# Properties predicted by machine learning for materials that may not exist

Crystal & Symmetry & Method & Result \\
\hline
DySbS & Pnma & ML-r²SCAN & ratio of bulk to shear moduli (K/G) 1.60 \\
CuZnN & Pnma & ML-r²SCAN & birefringence magnitude 0.541 \\